At the ML-r²SCAN level, Ta3Hf on amorphous Al2O3 with 4.5 O/nm² between them (remark: a learned potential made the glass) shows a work of adhesion W_ad for rigid separation of 2.63 J/m².
At the ML-r²SCAN level, crystalline W3Cr on amorphous ZrO2 with 2 O/nm² between them (remark: a learned potential made the glass) shows a work of adhesion W_ad for rigid separation of 3.15 J/m².
At the ML-r²SCAN level, crystalline WZrN2 on amorphous Al2O3 with 4.5 O/nm² between them (remark: a learned potential made the glass) shows a work of adhesion W_ad for rigid separation of 4.06 J/m².
At the ML-r²SCAN level, amorphous Al₂O₃ with a crystalline ZrC metal gate, with 2 O/nm² at the interface (remark: a learned potential made the glass) shows a work of adhesion W_ad for rigid separation of 3.18 J/m².